Estimated by a model fitted to DFT

SiC (space group F-43m), Nb migration by the interstitial mechanism, 3C, charge 0 | ML-r2SCAN | migration barrier 1.8 eV
Ge-I, Pt at a substitutional site adjacent to In at a substitutional site | ML-HSE06 | pair binding energy (($\mathrm{In_{Ge}}$–$\mathrm{Pt_{Ge}}$)$^{1-}$ formed from $\mathrm{In_{Ge}}^{1-}$ + $\mathrm{Pt_{Ge}}^{0}$, positive means attraction) 0.45 eV
zinc-blende GaAs, K-on-Ga substitution adjacent to a Cu-on-Ga substitution | ML-estimated HSE06 | pair binding energy (($\mathrm{Cu_{Ga}}$–$\mathrm{K_{Ga}}$)$^{4-}$ formed from $\mathrm{Cu_{Ga}}^{2-}$ + $\mathrm{K_{Ga}}^{2-}$, positive means attraction) -0.94 eV
α-Al$_2$O$_3$ (space group R-3c), F at an interstitial site adjacent to a Na-on-Al substitution | ML-predicted HSE06 | pair binding energy (($\mathrm{Na_{Al}}$–$\mathrm{F_{i}}$)$^{1+}$ formed from $\mathrm{Na_{Al}}^{0}$ + $\mathrm{F_{i}}^{1+}$, positive means attraction) 1.45 eV
Cu$_2$O (space group Pn-3m), vacancy on the O sublattice adjacent to a Zn-on-Cu substitution | ML-HSE06 | pair binding energy (E$_F$ at the CBM, positive means attraction) 0.34 eV
monoclinic ZrO2 (space group P21/c), C on O's site next to Ni on Zr's site | surrogate HSE06 | pair binding energy (neutral pair from neutral constituents, positive means attraction) 5.5 eV
wurtzite AlN (space group P63mc), B on Al's site next to Br on N's site | surrogate HSE06 | pair binding energy (($\mathrm{B_{Al}}$–$\mathrm{Br_{N}}$)$^{2+}$ formed from $\mathrm{B_{Al}}^{0}$ + $\mathrm{Br_{N}}^{2+}$, positive means attraction) 1.24 eV
rhombohedral perovskite LaAlO$_3$, W-on-Al substitution adjacent to antisite O on the Al sublattice | ML-estimated HSE06 | pair binding energy (neutral pair from neutral constituents, positive means attraction) 2.21 eV